About these data: all values are estimated by a machine-learned model of the named method and are neither calculated nor measured. Some random noise has been added.

In the surrogate r2SCAN description of an overlayer of RuAl(110) on ScB2(10-11) (aluminium diboride structure) with an amount of F equivalent to 1/2 ML at the buried interface (remark: not checked against measurements), the work of separation is 0.1 J/m2.
Surrogate r2SCAN+rVV10 puts the work of separation for Sc(0001) on B-ended HfB2(0001) (aluminium diboride structure) with N at a dose of 6.7e14 cm^-2 between them (remark: this method has passed no lab check, and failed one on pairs that react) at 3.81 J/m2.
Result for the Ru(0001)/C-ended ζ-Fe2N-type W2C(110) stack with F at 1/2 monolayer coverage between the layers (remark: not checked against measurements), surrogate r2SCAN level, work of separation (relaxed, with the impurity staying on whichever surface gives the lower energy): 0.63 J/m².
With exchange and correlation described by surrogate r2SCAN, the work of separation for Sn(100) deposited over Mn at a dose of 8.0e14 cm^-2 on niobium monoxide-type NbO(110) (remark: not checked against measurements) is 2.6 J/m².
